crystal, functional, remark, result
glassy (SiO₂)₀.₆₄₄(MgO)₀.₂₂₆(Al₂O₃)₀.₁₀₂(Ta₂O₅)₀.₀₂₈, ML-r2SCAN, a learned potential made the glass, predicted band gap including tail states 4.3 eV
glassy (TiO₂)₀.₆₆(MgO)₀.₃₄, ML-HSE06, a learned potential made the glass, predicted band gap including tail states 4.0 eV
glassy Ge₃₄Si₁₃S₅₃ (at.%), ML-r²SCAN+D3, a learned potential made the glass, predicted E_gap (excl. tail states) 1.9 eV
glassy (SiO₂)₀.₇₉₅(Sc₂O₃)₀.₂₀₅, ML-HSE06, a learned potential made the glass, predicted band gap including tail states 5.6 eV
amorphous As55Si15Se30, ML-HSE06, a learned potential made the glass, predicted E_gap (excl. tail states) 2.0 eV
amorphous Si49La31Ta20 oxide, ML-HSE06, a learned potential made the glass, predicted band gap including tail states 5.4 eV
amorphous Ge10As15Se44Te31, ML-r²SCAN+D3, a learned potential made the glass, predicted E_gap (excl. tail states) 1.3 eV
glassy Si₁₀As₄₈Te₅S₃₇ (at.%), ML-HSE06, a learned potential made the glass, predicted E_gap (excl. tail states) 2.2 eV
glassy Si₀.₇₈Al₀.₂₂O₁.₆₉₈N₀.₁₂₈, ML-r2SCAN, a learned potential made the glass, predicted band gap including tail states 4.4 eV
glassy Ge₁₈Si₅Te₇₇ (at.%), ML-HSE06, a learned potential made the glass, predicted E_gap (excl. tail states) 1.3 eV
glassy Ga₁₉Si₁₇As₆₄ (at.%), ML-r²SCAN+D3, a learned potential made the glass, predicted E_gap (excl. tail states) 1.7 eV
glassy (GeO₂)₀.₇₂₆(Al₂O₃)₀.₂₇₄, ML-r2SCAN, a learned potential made the glass, predicted band gap including tail states 3.6 eV
amorphous Si17Ge13Se70, ML-HSE06, a learned potential made the glass, predicted E_gap (excl. tail states) 2.6 eV
glassy Si₀.₅₅Al₀.₄₅O₁.₅₂₁N₀.₁₆₉, ML-HSE06, a learned potential made the glass, predicted band gap including tail states 4.9 eV
glassy Ga₉Ge₂₄Sb₁₂Te₅₅ (at.%), ML-HSE06, a learned potential made the glass, predicted E_gap (excl. tail states) 1.3 eV
glassy (SiO₂)₀.₅₂₉(Sc₂O₃)₀.₂₂₁(Al₂O₃)₀.₁₈₄(Ta₂O₅)₀.₀₆₆, ML-r2SCAN, a learned potential made the glass, predicted band gap including tail states 4.2 eV